Machine-learning estimates, not calculations

orthorhombic tungsten ditelluride (001) on cubic TiRu(110) by ML-r2SCAN+rVV10 → ideal work of separation (W_sep) 1.7 J/m^2
tetragonal copper dialuminide (110) on trigonal hafnium diselenide (0001) by ML-r2SCAN+rVV10 (remark: this method failed a lab check: work of separation) → ideal work of separation (W_sep) 0.5 J/m^2
cubic HfIr3(111) on orthorhombic LaRh(010) by ML-r2SCAN+rVV10 → ideal work of separation (W_sep) 3 J/m^2
cubic copper(100) on cubic LaRh2(100) by ML-r2SCAN+rVV10 → ideal work of separation (W_sep) 2.8 J/m^2
P63/mmc Os(0001) on R-3m RbTbSe2(10-14) by ML-r2SCAN+rVV10 (remark: this method failed a lab check: work of separation) → ideal work of separation (W_sep) 1.3 J/m^2
cubic zinc telluride (100) on orthorhombic zinc orthostannate (001) [spinel (100)] by ML-r2SCAN+rVV10 → ideal work of separation (W_sep) 1.3 J/m^2
interface between niobium(110) and molybdenum mononitride (10−10) (δ-MoN type) by ML-r2SCAN+rVV10 (remark: this method has passed no lab check, and failed one on pairs that react) → separation work 4.2 J/m^2
trigonal MgBe2N2(0001) on cubic zinc diselenide (100) by ML-r2SCAN+rVV10 → ideal work of separation (W_sep) 0.3 J/m^2
cubic YNiSb(110) on tetragonal copper gallium sulfide (110) by ML-r2SCAN+rVV10 → ideal work of separation (W_sep) 1.5 J/m^2
tetragonal scandium phosphate (110) on rhombohedral cuprous chromite (1-102) by ML-r2SCAN+rVV10 → ideal work of separation (W_sep) 1 J/m^2
R3m NiS(10-11) on Pm-3m YPd3(100) by ML-r2SCAN+rVV10 → ideal work of separation (W_sep) 2.7 J/m^2
cubic iridium(100) on cubic strontium titanate (100) by ML-r2SCAN+rVV10 (remark: this method failed a lab check: work of separation) → ideal work of separation (W_sep) 2.9 J/m^2
rhombohedral PdCoO2(01-15) on rhombohedral B13C2(0001) by ML-r2SCAN+rVV10 → ideal work of separation (W_sep) 3.3 J/m^2
rhombohedral gallium fluoride (10-14) on tetragonal InGaAs2(112) [zincblende (110)] by ML-r2SCAN+rVV10 → ideal work of separation (W_sep) 0.8 J/m^2
orthorhombic dicobalt silicide (101) on rhombohedral boron suboxide (10-11) by ML-r2SCAN+rVV10 (remark: this method failed a lab check: work of separation) → ideal work of separation (W_sep) 3.4 J/m^2
interface between yttrium(0001) and zirconium monosilicide (111) (FeB type) by ML-r2SCAN+rVV10 (remark: this method has passed no lab check, and failed one on pairs that react) → separation work 2.6 J/m^2